# Approximate values from a learned model for real and hypothetical materials (not calculations)

compound & space group & theory & rigidity modulus [GPa] \\
\hline
Cd3ZnCr8S16 & P6_3mc & ML-r2SCAN meta-GGA & 35.0 \\